Estimates for ideal, clean interfaces

α-V3S (110) on rock-salt InTe (100) | ML-predicted r²SCAN+rVV10 | work of separation W_sep: 1.68 J/m2
rhombohedral Bi2Te3 (0001) on trigonal BaMg2As2 (0001) | ML-predicted r²SCAN+rVV10 | work of separation W_sep: 0.54 J/m2
Pnma Cr3C(010) on R-3c CaCO3(0001) | ML-predicted r²SCAN+rVV10 (remark: this method failed a lab check: work of separation) | work of separation W_sep: 1.54 J/m2
cubic LaRh2 (100) on cubic AlP (110) | ML-predicted r²SCAN+rVV10 (remark: this method failed a lab check: work of separation) | work of separation W_sep: 2.2 J/m2
Pnma Ni2Ge(100) on Fd-3m C(110) | ML-predicted r²SCAN+rVV10 (remark: this method failed a lab check: work of separation) | work of separation W_sep: 3.3 J/m2
tetragonal BaHI (001) on cubic PbTe (110) | ML-predicted r²SCAN+rVV10 | work of separation W_sep: 0.23 J/m2
P4/mmm PdHg(101) on Fm-3m YPo(100) | ML-predicted r²SCAN+rVV10 | work of separation W_sep: 1.56 J/m2
Pm-3m Ti3AlC(110) on Pmmn Ag3Sn(100) | ML-predicted r²SCAN+rVV10 | work of separation W_sep: 3.21 J/m2
rhombohedral SrZrN2 (10-14) on trigonal MgI2 (0001) | ML-predicted r²SCAN+rVV10 | work of separation W_sep: 0.31 J/m2
hexagonal ZrNi3 (0001) on trigonal V6C5 (0001) | ML-predicted r²SCAN+rVV10 | work of separation W_sep: 4.8 J/m2
Pb (111)/VSi-terminated V3Si (001) interface | ML-predicted r²SCAN+rVV10 (remark: this method has passed no lab check, and failed one on pairs that react) | work of separation W_sep: 2.09 J/m2
fcc Pd (100) on hexagonal MnTe (10-10) | ML-predicted r²SCAN+rVV10 (remark: this method failed a lab check: work of separation) | work of separation W_sep: 2.07 J/m2
TiSi2 (010) [Cmcm] on cubic LaSn3 (100) | ML-predicted r²SCAN+rVV10 | work of separation W_sep: 2.15 J/m2
TiSi2 (010) [Cmcm] on tetragonal ThOSe (001) | ML-predicted r²SCAN+rVV10 (remark: this method failed a lab check: work of separation) | work of separation W_sep: 1.02 J/m2
α-Ga (001) on cubic Ge (111) | ML-predicted r²SCAN+rVV10 (remark: this method failed a lab check: work of separation) | work of separation W_sep: 1.51 J/m2
hexagonal Pd2Ge (11-21) on tetragonal CuAl2 (211) | ML-predicted r²SCAN+rVV10 | work of separation W_sep: 2.63 J/m2
orthorhombic Ni2Ge (001) on hexagonal Mg (10-11) | ML-predicted r²SCAN+rVV10 | work of separation W_sep: 2.98 J/m2
monoclinic CoGe (100) on cubic Yb (111) | ML-predicted r²SCAN+rVV10 | work of separation W_sep: 2.58 J/m2
MAX-phase Ti2GaN (0001) on orthorhombic Nb2C (201) | ML-predicted r²SCAN+rVV10 | work of separation W_sep: 4.52 J/m2
tetragonal Nb4O5 (100) on fcc Ac (100) | ML-predicted r²SCAN+rVV10 | work of separation W_sep: 3.1 J/m2
cubic YSe (100) on cubic CdS (110) | ML-predicted r²SCAN+rVV10 (remark: this method failed a lab check: work of separation) | work of separation W_sep: 0.9 J/m2
Al(111) on PbWO4(001) (scheelite structure) | ML-predicted r²SCAN+rVV10 (remark: this method failed a lab check: a work of adhesion's change between two substrates) | work of separation W_sep: 0.95 J/m2
cubic MgAu (110) on cubic CdS (110) | ML-predicted r²SCAN+rVV10 (remark: this method failed a lab check: work of separation) | work of separation W_sep: 0.99 J/m2
Ibam Ba2ZnAs2(110) on Pna21 ZnGeN2(100) | ML-predicted r²SCAN+rVV10 | work of separation W_sep: 0.99 J/m2